Surrogate-model predictions

I-43d Bi4Ge3O12(110) on P4/nmm SrHCl(001)
functional: ML-r2SCAN+rVV10
work per unit area to separate the interface into two free surfaces: 0.45 J m⁻²

Pm-3m ScPt3(111) on P63mc MoN(11-20)
functional: ML-r2SCAN+rVV10
work per unit area to separate the interface into two free surfaces: 3.79 J m⁻²

Hf (0001)–LaScO3 (100) interface
functional: ML-r2SCAN+rVV10
remark: this method failed a lab check: a work of adhesion's change between two substrates
reversible work per unit area to separate the interface into two free surfaces: 2.19 J m⁻²

Cu3NbSe4 (110) (P-43m)/PbTiO3 (100) (Pm-3m) stack
functional: ML-r2SCAN+rVV10
work per unit area to separate the interface into two free surfaces: 0.62 J m⁻²

ThGe (100) (Fm-3m)/PtGeSe (010) (Pca2_1) stack
functional: ML-r2SCAN+rVV10
remark: this method failed a lab check: work of separation
work per unit area to separate the interface into two free surfaces: 1.4 J m⁻²

Pm-3m LaPb3(110) on R-3c RhF3(10-14)
functional: ML-r2SCAN+rVV10
remark: this method failed a lab check: work of separation
work per unit area to separate the interface into two free surfaces: 4.21 J m⁻²

Ti5Si3 (10-10) (P6_3/mcm)/PdGa (100) (P2_13) stack
functional: ML-r2SCAN+rVV10
work per unit area to separate the interface into two free surfaces: 3.38 J m⁻²

IrSi (010) (Pnma)/TiIr3 (110) (Pm-3m) stack
functional: ML-r2SCAN+rVV10
work per unit area to separate the interface into two free surfaces: 4.44 J m⁻²